{"compound": "Se2H14Gd2N2O10P2", "space_group": "P1", "method": "ML-r2SCAN+U+rVV10", "universal anisotropic index": 1.29}
{"compound": "Mg4Rh7P6", "space_group": "Im-3m", "method": "ML-r2SCAN", "universal anisotropic index": 0.036}
{"compound": "hexagonal Nb4InGa2O", "space_group": "No. 187", "method": "ML-r2SCAN", "universal anisotropic index": 0.82}
{"compound": "tetragonal Hf2RuAu", "space_group": "No. 129", "method": "ML-r2SCAN", "universal anisotropic index": 0.32}
{"compound": "tetragonal LaY2B6Mo6", "space_group": "No. 139", "method": "ML-r2SCAN", "universal anisotropic index": 0.70}
{"compound": "trigonal Ca3YCr8", "space_group": "No. 156", "method": "ML-r2SCAN", "universal anisotropic index": 0.237}
{"compound": "Nb10Cr30Pt6Rh9", "space_group": "Fdd2", "method": "ML-r2SCAN", "universal anisotropic index": 0.111}
{"compound": "tetragonal BaIrGe3", "space_group": "No. 129", "method": "ML-r2SCAN", "universal anisotropic index": 0.098}